# Machine-learning estimates for real and hypothetical materials (not first-principles results)

ML-r2SCAN run on (310)-oriented Ba3La3N5 surface (C2/c, #15) finished: specific surface energy = 0.5 J/m2
ML-r2SCAN run on amorphous As34In30Si20Ge16 oxide (remark: a learned potential made the glass) finished: total dielectric constant (electronic + ionic) = 9
ML-HSE06 + SOC run on InGaSb (In content 31.25%)/In0.1875Al0.625Ga0.1875As0.4375Sb0.5625 heterojunction (substrate: In0.125Al0.875Sb(001)) (remark: this method failed a lab check) finished: VBM of In0.3125Ga0.6875Sb relative to In0.1875Al0.625Ga0.1875As0.4375Sb0.5625 = 0.4 eV
ML-HSE06 + SOC run on SiGe (Ge content 50%)/SiGe (Ge content 28.125%) heterojunction (substrate: Si0.40625Ge0.59375(001)) (remark: this method failed a lab check) finished: VBM of Si0.5Ge0.5 relative to Si0.71875Ge0.28125 = 0.1 eV
ML-RPBE run on (0001)-oriented Ta4Pt3Se6Mo8 surface (P-3, #147) finished: energy of hydrogen adsorption with the revised Perdew–Burke–Ernzerhof (RPBE) functional = 0.0 eV
ML-r2SCAN+rVV10 run on hexagonal TaB2(10-12)/tetragonal NiF2(100) stack, fit 2 (remark: this method failed a lab check) finished: work per unit area to separate the interface into two free surfaces = 1.7 J/m2
ML-HSE06 run on Ta2Ni3S8 (Pbam, #55), P atom occupying a S lattice site (remark: further charges may be stable) finished: transition level ε(0/−) measured from the VBM = 0.6 eV
ML-r2SCAN run on (010)-oriented InNi4BPt4Rh surface (Pmc21, #26) finished: work function = 4.9 eV
ML-HSE06 + SOC run on In0.0625Al0.9375As0.6875P0.3125/Si0.4375Ge0.5625 on GaAs0.625Sb0.375(001) (remark: this method failed a lab check) finished: VBM of In0.0625Al0.9375As0.6875P0.3125 relative to Si0.4375Ge0.5625 = -0.9 eV
ML-r2SCAN+rVV10 run on amorphous Ge16Sn9Se75 (remark: a learned potential made the glass) finished: E-modulus = 15 GPa
ML-r2SCAN run on BaLaOF3 (P4/nmm, #129) finished: hole effective mass = 3 m0
ML-r2SCAN+rVV10 with HSE06 band edges run on monolayer PbI2 on an Au(100) electrode (remark: this method failed a lab check) finished: Schottky barrier Φ_n = 0.2 eV